Properties predicted by machine learning for possibly hypothetical materials:

ML-r2SCAN predicts that the Al_Pd–Pd_Al double antisite in Al2PdV [P4/mmm] (charge: 0) has a formation energy of a close antisite pair of 1.00 eV. ML-r2SCAN predicts that the (411) ZnW2 surface [I4/mmm] has a work function φ of 4.34 eV. ML-HSE06 predicts that tritin tetroxide (Sn3O4) [C2/m] has an electron effective mass of 0.45 m_e. ML-r2SCAN predicts that the (0001) surface of TmRh3S6 [P-31c] (remark: 4f levels left out) has a VBM depth below vacuum of 3.85 eV. ML-r²SCAN+rVV10 gives 1L-GeS on an Os (10-10) electrode a Wad (unrelaxed) of 3.54 J/m2. ML-r²SCAN+rVV10 with HSE06 band edges gives R-3m Bi2Se3(0001) on Pnma SrCaSn(100) a valence band offset of Bi2Se3 with respect to SrCaSn of -1.11 eV. ML-r2SCAN gives Ca17Al2Ga2Au3 [P21/c] an enthalpy of formation of -0.38 eV per atom. ML-r2SCAN predicts that Ti10Sc8Te7S14 [Cm] has a bulk modulus K of 79 GPa.